Approximate values: calculated results with some random noise added.

Question: For monolayer MoTe₂ stacked on monolayer Sb₂Te₃, what is the band offset CBM(MoTe₂) − CBM(Sb₂Te₃) in approximate r2SCAN+rVV10 with HSE06 band edges? Answer: about 1.03 eV.
According to approximate r2SCAN+rVV10 with HSE06 band edges, the φ_Bn for a CrB(021) (Cmcm)/CaNb₂O₆(110) (Pbcn) Schottky contact (remark: this method failed a lab check: a barrier's change between two metals on one substrate) equals about 0.4 eV.
Modelling Hf-site Al adjacent to O-site N in hafnium zirconium oxide (HfZrO₄) (Pc, ordered alloy phase) with approximate HSE06, one finds that the pair binding energy ((Al(Hf)-N(O))²⁻ formed from Al(Hf)⁻ + N(O)⁻, positive means attraction) is -0.36 eV.
The approximate r²SCAN metastable charge-state transition level (−/2−) referenced to the VBM for O-site C adjacent to Hf-site Mg in baddeleyite-type HfO₂ is 2.8 eV.
Within the approximate HSE06 approximation, the pair binding energy (neutral pair from neutral constituents, positive means attraction) for a substitutional Ga impurity adjacent to a H interstitial defect in Ge takes the value about 1.3 eV.
In this work, the pair binding energy ((Ca(Al)-N(O))²⁺ formed from Ca(Al)⁰ + N(O)²⁺, positive means attraction) for Al-site Ca adjacent to O-site N in corundum (Al₂O₃) (remark: the host may rearrange around Ca_Al–N_O(+2)) at the approximate r²SCAN level is 2.93 eV.
Question: For Zn on Ga's site next to a vacancy of Ga in β-Ga2O3 (C2/m) (remark: Zn_Ga–v_Ga can rearrange into a lower defect; v_Ga(+1) can rearrange into a lower defect; the host may rearrange around v_Ga(+1); v_Ga can rearrange into a lower defect), what is the pair binding energy ((Zn(Ga)-V(Ga))⁰ formed from Zn(Ga)⁻ + V(Ga)⁺, positive means attraction) in approximate HSE06? Answer: -0.1 eV.
